Note: every value here is a machine-learned estimate of the named method's result; none was calculated or measured. Some random noise has been added.

With the ML-estimated hybrid DFT (HSE06) functional, the binding energy (positive if they attract) (between neutral defects) for interstitial Hf next to interstitial Mo in diamond cubic Si (Fd-3m) works out to about 1.72 eV.
Our ML-estimated hybrid DFT (HSE06) estimate of the sequential binding energy (energy with which the preformed neutral cluster holds one further neutral interstitial) for interstitial sulfur added to a monovacancy with four Sb substituted in its first shell in α-Ge is 0.5 eV.
If you need the E_b (neutral pair from neutral constituents, positive if bound) for an As–Bi defect pair (As_Ge–Bi_Ge) in Ge, ML-estimated hybrid DFT (HSE06) gives 0.32 eV.
The value we adopt for the ML-estimated hybrid DFT (HSE06) capture energy (drop in energy on adding one neutral interstitial to the neutral cluster) of an extra hafnium atom between lattice sites attached to a single P2V defect in diamond-cubic Ge (Fd-3m) is 3.8 eV.
The entry for the Bi3NV cluster in diamond cubic silicon (Fd-3m, cubic) records the ML-estimated hybrid DFT (HSE06) total complex binding energy (summed formation energies of the neutral constituents minus that of the neutral cluster) as about 7.50 eV.
The ML-estimated hybrid DFT (HSE06) value of the binding energy (positive if they attract) (between neutral defects) for the Cr_Ge–B_Ge complex in zinc blende Si0.5Ge0.5 (F-43m, cubic, compositionally ordered alloy) is about 0.30 eV.
The entry for the Na–O complex (Na_i–O_i) in α-Ge records the ML-estimated hybrid DFT (HSE06) binding energy (neutral pair from neutral constituents, positive if bound) as about 1.05 eV.
For the Y–N complex (Y_Si–N_Si) in diamond cubic Si (Fd-3m, no. 227), we find the ML-estimated hybrid DFT (HSE06) E_bind (isolated defects minus complex) for neutral pair from neutral constituents to be about 3.3 eV.
The neutral-interstitial binding energy obtained with ML-estimated hybrid DFT (HSE06) for the defect in Si made by adding an extra zinc atom between lattice sites to the Bi4V complex is about 1.0 eV.
Property: binding energy (positive if they attract) (between neutral defects); system: the C–Sb complex (C_Si–Sb_Si) in zinc blende GeSi (F-43m, No. 216, an ordered alloy); ML-estimated hybrid DFT (HSE06) value: 0.4 eV.
